Estimates for ideal, clean interfaces

## MoSi2(001)/YGe3(010)
ML-predicted r2SCAN+rVV10 results
interface separation energy: 2.66 J/m²

## MnAl(001)/Sr2Nb5O9(001)
ML-predicted r2SCAN+rVV10 results
interface separation energy: 1.82 J/m²